Neural-network predictions for possibly hypothetical materials:

[ML-r²SCAN with HSE06 band edges] HfOS (P213), F on S's site (remark: further charges may be stable): transition level above valence band (+1/0) = 3.92 eV
[ML-DFT-HSE06] Cd₄BeSe₅ (I4̄), F_Se center (remark: further charges may be stable): transition level above valence band (+1/0) = 1.76 eV
[ML-DFT-HSE06] NaGaTe₂ (I4̄2d), Teᵢ center (remark: further charges may be stable): transition level above valence band (+1/0) = 0.29 eV
[ML-r²SCAN+rVV10 with HSE06 band edges] KCuS (Pnma), Mn_Cu center (remark: further charges may be stable): transition level above valence band (+1/0) = 1.27 eV
[ML-DFT-HSE06] Sr2SiO4 (Fddd), F on O's site (remark: further charges may be stable): transition level above valence band (+1/0) = 4.87 eV
[ML-DFT-HSE06] Ge2SSe (Pm), Sb on Ge's site (remark: further charges may be stable): transition level above valence band (+1/0) = 0.48 eV
[ML-DFT-HSE06] MgZnTe₂ (I4̄2d), Znᵢ center (remark: further charges may be stable): transition level above valence band (+1/0) = 1.69 eV
[ML-DFT-HSE06] monoclinic Ba₂TiO₄, Nb_Ti center (remark: further charges may be stable): transition level above valence band (+1/0) = 4.63 eV
[ML-r²SCAN with HSE06 band edges] Bi2MgSe4 (P4122), Al on Mg's site (remark: further charges may be stable): transition level above valence band (+1/0) = 1.34 eV
[ML-r²SCAN with HSE06 band edges] In₆TeO₁₂ (R3̄), Cl_O center (remark: further charges may be stable): transition level above valence band (+1/0) = 2.88 eV
[ML-DFT-HSE06] Sr₂Nd₂O₅ (Cmcm), Sr_Nd center (remark: further charges may be stable; 4f levels left out): transition level above valence band (+1/0) = 0.29 eV
[ML-r²SCAN+rVV10 with HSE06 band edges] RbHgBr3 (P4/mmm), Se on Br's site (remark: further charges may be stable): transition level above valence band (+1/0) = 0.72 eV
[ML-DFT-HSE06] Sn₂(SO₄)₃ (P1̄), Cl_O center (remark: further charges may be stable): transition level above valence band (+1/0) = 2.56 eV
[ML-r²SCAN with HSE06 band edges] CaSeO₄ (I4₁/a), Br_O center (remark: further charges may be stable): transition level above valence band (+1/0) = 3.09 eV
[ML-DD-RSH-CAM] BiRhSe (P2₁3), F_Se center (remark: further charges may be stable): transition level above valence band (+1/0) = 0.60 eV
[ML-r²SCAN+rVV10 with HSE06 band edges] CrBr3 (R-3), interstitial H (remark: further charges may be stable): transition level above valence band (+1/0) = 1.68 eV
[ML-DD-RSH-CAM] LiCl·H2O (Cmcm), Co on O's site (remark: further charges may be stable): transition level above valence band (+1/0) = 4.50 eV
[ML-r²SCAN+rVV10 with HSE06 band edges] SnMoTeO₆ (P2₁2₁2), Oᵢ center (remark: further charges may be stable): transition level above valence band (+1/0) = 0.85 eV
[ML-DFT-HSE06] Cu2CdGeSe2S2 (Fmm2), Y on Cd's site (remark: further charges may be stable): transition level above valence band (+1/0) = 1.23 eV
[ML-DD-RSH-CAM] YCuZn₂Te₄ (R3m), Bi_Zn center (remark: further charges may be stable): transition level above valence band (+1/0) = 0.94 eV
[ML-r²SCAN with HSE06 band edges] BeAlO₂(OH) (R3m), H_Al center (remark: further charges may be stable): transition level above valence band (+1/0) = 1.41 eV
[ML-DFT-HSE06] GeO₂ (P3₁21), Hᵢ center (remark: further charges may be stable): transition level above valence band (+1/0) = 4.72 eV
[ML-DFT-HSE06] Sc₄C₃ (I4̄3d), Zr_Sc center (remark: further charges may be stable): transition level above valence band (+1/0) = 0.98 eV
[ML-DFT-HSE06] InSiTe₃ (P3̄1m), I_Te center (remark: further charges may be stable): transition level above valence band (+1/0) = 1.00 eV
[ML-DFT-HSE06] Ba3CaAg3BiPtO9 (R-3c), O vacancy (remark: further charges may be stable): transition level above valence band (+1/0) = 1.04 eV
[ML-DFT-HSE06] In₂O(PO₄) (P1̄), F_O center (remark: further charges may be stable): transition level above valence band (+1/0) = 3.26 eV
[ML-r²SCAN with HSE06 band edges] RbAg₃S₂ (C2/m), Y_Rb center (remark: further charges may be stable): transition level above valence band (+1/0) = 1.11 eV
[ML-r²SCAN+rVV10 with HSE06 band edges] SrMg₂As₂ (P3̄m1), O_As center (remark: further charges may be stable): transition level above valence band (+1/0) = 1.54 eV
[ML-r²SCAN with HSE06 band edges] Y₈InBi₇B₁₆O₄₈ (P3̄), Si_B center (remark: further charges may be stable): transition level above valence band (+1/0) = 3.48 eV
[ML-DFT-HSE06] GaN (P6₃mc), Gaᵢ center (remark: further charges may be stable): transition level above valence band (+1/0) = 3.20 eV
[ML-r²SCAN with HSE06 band edges] Lu₂HgS₄ (Fd3̄m), Br_S center (remark: further charges may be stable): transition level above valence band (+1/0) = 1.29 eV
[ML-DFT-HSE06] RaCa(CO₃)₂ (Pmc2₁), Raᵢ center (remark: further charges may be stable): transition level above valence band (+1/0) = 4.63 eV